Surrogate-model predictions

| compound | method | remark | interface separation energy [J/m2] |
|---|---|---|---|
| cubic Pd₃Sn(111) on a cubic Na₂O(111) substrate | surrogate r2SCAN+rVV10 | this method failed a lab check: work of separation | 0.6 |
| rhombohedral LiPb(01-12) on a hexagonal ScB₂(10-11) substrate | surrogate r2SCAN+rVV10 | - | 1.7 |